# ML estimates for materials that may not exist

RuAl5Te4 [Pm] was studied in ML-r2SCAN, where its Young's modulus equals 41.6 GPa.